Estimates, from a fitted model

For each compound: ML-estimated index of refraction; ML-estimated electronic dielectric constant; ML-estimated volume per atom [Å³ per atom]; ML-estimated Debye temperature [K]
Li2KRhF6: 1.51 2.18 12.56 380
Rb2TiAgF6: 1.57 2.49 16.73 240
K3FeSn6N6: 3.01 8.0 19.48 280
Mg(NaO)2: 1.64 2.63 12.57 580
Pr2NiTeO6: 2.15 4.60 13.36 350
Zn(SbF4)F: 1.55 2.47 14.43 250
ErMo3PO10: 2.17 4.69 11.86 460
Sb2Ce2O7: 2.09 4.33 14.35 400
Re0.3W0.7O3: 2.41 6.0 13.73 360
KTaMoO6: 1.97 3.82 15.38 330
Au2F8Sr: 1.52 2.35 16.14 170
Ag2Mg2Cr3O12: 2.24 4.67 13.25 360
KRu(SO4)2 (C2/m): 1.72 3.05 13.48 340
NiPtO3: 2.66 6.7 10.34 410
Nb2SnO7 (C2/c): 2.30 5.2 11.96 480
Ga0.75B0.25N: 2.26 4.94 10.11 710